Surrogate-model predictions

* hexagonal Ti (0001) on a β-K₂SO₄ (001) substrate: estimated r2SCAN+rVV10 (remark: this method failed a lab check: work of separation) W_sep 0.6 J/m²